Crystal  Symmetry  Case  Method  Surface energy [J/m2]
Ir$_2$BiSb  P$\bar{6}$m2  (10$\bar{1}$0) surface plane  ML-r²SCAN+rVV10  1.22